Machine-learning estimates for possibly hypothetical materials (not first-principles results):

CaPb<sub>3</sub>/Ge(111) Schottky junction / ML-r2SCAN with HSE06 band edges (remark: this method failed a lab check) / n-SBH 0.48 eV
Mo<sub>3</sub>Os/GaN(10-10) Schottky junction / ML-r2SCAN with HSE06 band edges (remark: this method failed a lab check) / n-SBH 0.96 eV
RuSb/Si(111) Schottky junction, with segregated Ir / ML-r2SCAN with HSE06 band edges (remark: this method failed a lab check) / n-SBH 0.57 eV
Nb<sub>3</sub>Pt/AlGaAs<sub>2</sub>(110) Schottky junction / ML-r2SCAN with HSE06 band edges (remark: this method failed a lab check) / n-SBH 0.78 eV
ScPd<sub>2</sub>Ga/ZnO(10-10) Schottky junction / ML-r2SCAN with HSE06 band edges (remark: this method failed a lab check) / n-SBH -0.31 eV
NbSi<sub>2</sub>/AlN(10-10) Schottky junction / ML-r2SCAN with HSE06 band edges (remark: this method failed a lab check) / n-SBH 2.32 eV
Y/diamond(111) Schottky junction / ML-r2SCAN with HSE06 band edges (remark: this method failed a lab check) / n-SBH 4.04 eV
Hf<sub>5</sub>Si<sub>3</sub>/Si(100) Schottky junction, with segregated S / ML-r2SCAN with HSE06 band edges (remark: this method failed a lab check) / n-SBH 0.29 eV
TaAl3 on SiGe(001) / ML-r2SCAN with HSE06 band edges (remark: this method failed a lab check) / n-SBH 0.55 eV
TiCu on ZnSe(110) / ML-r2SCAN with HSE06 band edges (remark: this method failed a lab check) / n-SBH 0.55 eV
ZrNi<sub>2</sub>Si<sub>2</sub>/H-terminated diamond(111) Schottky junction / ML-r2SCAN with HSE06 band edges (remark: this method failed a lab check) / n-SBH 4.70 eV
YH<sub>2</sub>/Si(111) Schottky junction / ML-r2SCAN with HSE06 band edges (remark: this method failed a lab check) / n-SBH 0.22 eV
AuCu3 on Si(111) / ML-r2SCAN with HSE06 band edges (remark: this method failed a lab check) / n-SBH 0.66 eV
Nb<sub>3</sub>Sb/AlGaSb<sub>2</sub>(110) Schottky junction / ML-r2SCAN with HSE06 band edges (remark: this method failed a lab check) / n-SBH 0.47 eV
PtSn<sub>2</sub>/CdS(0001) Schottky junction / ML-r2SCAN with HSE06 band edges (remark: this method failed a lab check) / n-SBH 0.28 eV
HfPt3 on Ga2AsSb(001) / ML-r2SCAN with HSE06 band edges (remark: this method failed a lab check) / n-SBH 0.17 eV
MoAl<sub>5</sub>/c-BN(001) Schottky junction / ML-r2SCAN with HSE06 band edges (remark: this method failed a lab check) / n-SBH 2.85 eV
YGa/N-terminated diamond(111) Schottky junction / ML-r2SCAN with HSE06 band edges (remark: this method failed a lab check) / n-SBH 1.12 eV
CoSi on β-Ga2O3(-201) / ML-r2SCAN with HSE06 band edges (remark: this method failed a lab check) / n-SBH -0.04 eV
Zr3Au on BP(110) / ML-r2SCAN with HSE06 band edges (remark: this method failed a lab check) / n-SBH 1.20 eV
Cr<sub>3</sub>Ge/InAs(110) Schottky junction / ML-r2SCAN with HSE06 band edges (remark: this method failed a lab check) / n-SBH -0.46 eV
ScSe/ZnO(000-1) Schottky junction / ML-r2SCAN with HSE06 band edges (remark: this method failed a lab check) / n-SBH 0.12 eV
Pd<sub>2</sub>As/SiGe(100) Schottky junction / ML-r2SCAN with HSE06 band edges (remark: this method failed a lab check) / n-SBH 0.77 eV
TiAl<sub>2</sub>/c-BN(110) Schottky junction / ML-r2SCAN with HSE06 band edges (remark: this method failed a lab check) / n-SBH 3.02 eV
Hf<sub>2</sub>Au/BP(001) Schottky junction / ML-r2SCAN with HSE06 band edges (remark: this method failed a lab check) / n-SBH 0.81 eV
PdSb on H-terminated diamond(001) / ML-r2SCAN with HSE06 band edges (remark: this method failed a lab check) / n-SBH 4.91 eV
TiB<sub>2</sub>/Si(110) Schottky junction, with segregated Bi / ML-r2SCAN with HSE06 band edges (remark: this method failed a lab check) / n-SBH 0.29 eV
EuSi<sub>2</sub>/GaN(000-1) Schottky junction / ML-r2SCAN with HSE06 band edges (remark: this method failed a lab check) / n-SBH 0.71 eV
ZrOs<sub>2</sub>/Ge(111) Schottky junction / ML-r2SCAN with HSE06 band edges (remark: this method failed a lab check) / n-SBH 0.46 eV
Au<sub>3</sub>Cu/AlGaN<sub>2</sub>(10-10) Schottky junction / ML-r2SCAN with HSE06 band edges (remark: this method failed a lab check) / n-SBH 2.16 eV
MgAg/ZnO(10-10) Schottky junction / ML-r2SCAN with HSE06 band edges (remark: this method failed a lab check) / n-SBH -0.15 eV
TiCu/β-Ga<sub>2</sub>O<sub>3</sub>(-201) Schottky junction / ML-r2SCAN with HSE06 band edges (remark: this method failed a lab check) / n-SBH -0.29 eV